Properties predicted by machine learning for possibly hypothetical materials:

We ran ML-DFT (r2SCAN) on Zn4Co56CuIr3 intermetallic in No. 38 and found that its Drude plasma energy ħΩ_p is 4.15 eV. When CsCr2Sn8S20 in C2/m is calculated with ML-r²SCAN+rVV10, the Drude plasma energy ħΩ_p is 0.71 eV. We ran ML-DFT (r2SCAN) on MgZr2Zn3 intermetallic in No. 123 and found that its Drude plasma energy ħΩ_p is 3.51 eV. We ran ML-DFT (r2SCAN) on La2Ti3Si in R-3m and found that its Drude plasma energy ħΩ_p is 2.55 eV. We ran ML-DFT (r2SCAN) on BaIn4Si2 (barium indium silicide) in No. 65 and found that its Drude plasma energy ħΩ_p is 5.38 eV. We ran ML-DFT (r2SCAN) on La3Co2Ni4 intermetallic in No. 12 and found that its Drude plasma energy ħΩ_p is 1.93 eV. We ran ML-DFT (r2SCAN) on Ni2MgSrSe4 (nickel magnesium strontium selenide) in No. 111 and found that its Drude plasma energy ħΩ_p is 1.29 eV. We ran ML-DFT (r2SCAN) on Sr6Cu3Pt2Au intermetallic in No. 38 and found that its Drude plasma energy ħΩ_p is 3.08 eV.